Estimated by a model fitted to DFT

* Pt(111)/lithium niobate-type LiTaO3(11−20) interface: ML-r2SCAN+rVV10 (remark: this method failed a lab check: a work of adhesion's change between two substrates) work of separation 1.33 J/m^2
* TaSe3(10-1) on top of V3B4(110): ML-r2SCAN+rVV10 work of separation 0.98 J/m^2
* Pd3B(001) on top of trigonal SiO2(10-10): ML-r2SCAN+rVV10 (remark: this method failed a lab check: work of separation) work of separation 1.85 J/m^2
* Au(100) on top of LaCu2(0001): ML-r2SCAN+rVV10 work of separation 2.84 J/m^2
* Ti(0001)/matlockite-type BiOCl(001) interface: ML-r2SCAN+rVV10 (remark: this method failed a lab check: a work of adhesion's change between two substrates) work of separation 2.15 J/m^2
* ZnO(11-20) on top of LaScO3(001): ML-r2SCAN+rVV10 work of separation 1.57 J/m^2
* Ba3SnO(110) on top of Co2MnAl(110): ML-r2SCAN+rVV10 work of separation 1.25 J/m^2
* bcc W(111) on top of CdCl2(0001): ML-r2SCAN+rVV10 (remark: this method failed a lab check: work of separation) work of separation 0.49 J/m^2
* FeNi(001) on top of K2O(111): ML-r2SCAN+rVV10 (remark: this method failed a lab check: work of separation) work of separation 0.48 J/m^2
* Ti5Te4(100) on top of ZrSe2(0001): ML-r2SCAN+rVV10 (remark: this method failed a lab check: work of separation) work of separation 0.25 J/m^2
* Pt(111)/Co2Si-type Ni2Si(101) interface: ML-r2SCAN+rVV10 (remark: this method has passed no lab check, and failed one on pairs that react) work of separation 4.2 J/m^2
* V3Si(100) on top of Sr4P2O(001): ML-r2SCAN+rVV10 (remark: this method failed a lab check: work of separation) work of separation 2.16 J/m^2